Estimated by a model fitted to DFT

Compound & Functional & Remark & Ideal work of separation [J m⁻²] \\
\hline
cubic Si(100) on top of cubic Cu3TaSe4(110) & surrogate r2SCAN+rVV10 & - & 1 \\
cubic Ir(111) on top of rhombohedral KYS2(10-14) & surrogate r2SCAN+rVV10 & this method failed a lab check: work of separation & 1.4 \\